Formula & Space group & Theory & Interband contribution to ε$_2$ at 0.75 eV \\
\hline
erbium iridium germanide ErIrGe & Pnma, #62 & ML-r²SCAN & 25 \\